Values estimated by a neural network for materials that may not exist (not simulated directly):

We ran ML-DFT (r2SCAN) on Cu2MoO5 (C2/c) (remark: without LO-TO splitting) and found that its highest optical phonon frequency at Γ is 907 cm⁻¹.
When amorphous silicon titanium oxide (Ti/(Si+Ti) = 0.3) is calculated with ML-hybrid DFT (HSE06) (remark: a learned potential made the glass), the estimated band gap including tail states is 4.84 eV.
When the (100) Ga₂LiN₄P surface (I-4) (from the bulk band edges) is calculated with ML-DFT (r2SCAN), the E_vac − E_VBM is 6.56 eV.
When amorphous P-W-O-N (cation ratio P:W = 54:46, N/(N+O) = 0.28) is calculated with ML-r2SCAN+rVV10 (remark: a learned potential made the glass), the energy of formation from the elements is -1.89 eV per atom.